Machine-learning estimates, not calculations

At the ML-r²SCAN+rVV10 level, FeP$_{2}$(101) [Pnnm]/Si(100) [Fd$\bar{3}$m] shows a W$_{sep}$ of 2.43 J/m2.
According to ML-r²SCAN+rVV10, LaPd$_{3}$(100) [Pm$\bar{3}$m]/Cu$_{2}$ZnGeTe$_{4}$(001) [I$\bar{4}$] (remark: this method failed a lab check: work of separation) has a W$_{sep}$ of 2.4 J/m2.
At the ML-r²SCAN+rVV10 level, Cmcm NiB(110) on I-4 Zr3Te(100) shows a W$_{sep}$ of 3.83 J/m2.
At the ML-r²SCAN+rVV10 level, Fm-3m Pt(111) on I4/mcm CoSn2(101) shows a W$_{sep}$ of 3.1 J/m2.
At the ML-r²SCAN+rVV10 level, PdCoO$_{2}$(0001) [R$\bar{3}$m]/Gd$_{2}$BiO$_{2}$(101) [I4/mmm] shows a W$_{sep}$ of 3.82 J/m2.
At the ML-r²SCAN+rVV10 level, F-43m DyNiSb(110) on F-43m ScNiBi(110) shows a W$_{sep}$ of 2.73 J/m2.
At the ML-r²SCAN+rVV10 level, Ni$_{3}$Se$_{2}$(10$\bar{1}$1) [R32]/AuSn(10$\bar{1}$1) [P6$_{3}$/mmc] shows a W$_{sep}$ of 1.09 J/m2.
According to ML-r²SCAN+rVV10, Ta$_{3}$B$_{2}$(100) [P4/mbm]/CdS(10$\bar{1}$0) [P6$_{3}$mc] (remark: this method failed a lab check: work of separation) has a W$_{sep}$ of 2.12 J/m2.
According to ML-r²SCAN+rVV10, TiSe$_{2}$(0001) [P$\bar{3}$m1]/SrSb$_{2}$O$_{6}$(11$\bar{2}$0) [P$\bar{3}$1m] (remark: this method failed a lab check: work of separation) has a W$_{sep}$ of 0.3 J/m2.
At the ML-r²SCAN+rVV10 level, Pnma IrGe(001) on I4/mcm Ni2B(211) shows a W$_{sep}$ of 3.48 J/m2.
According to ML-r²SCAN+rVV10, LiGa(110) [Fd$\bar{3}$m]/AlInAs$_{2}$(001) [P$\bar{4}$m2] [zincblende (100)] (remark: this method failed a lab check: work of separation) has a W$_{sep}$ of 1.19 J/m2.
According to ML-r²SCAN+rVV10, Fd-3m MgCu2(111) on I4/mmm In(101) has a W$_{sep}$ of 2.03 J/m2.